Calculated results with some random noise added

According to approximate r2SCAN, Ru atom at an interstitial site [0] in Si (space group Fd-3m) (diamond-cubic, unpaired electrons: 2) (remark: By the program's test, r2SCAN's top is a crossing of two electronic states, and not a smooth saddle) has a hopping barrier for long-range diffusion (in all three dimensions) of 1.06 eV.
At the approximate r2SCAN level, migration of interstitial Sn in WS2 (space group P63/mmc) (bulk 2H, charge +2) (remark: r2SCAN's barrier changed by -0.31 eV from the smaller supercell to the larger, so it may not be converged in the cell's size) shows a kinetic barrier to long-range diffusion (within the (0 0 1) plane) of 1.97 eV.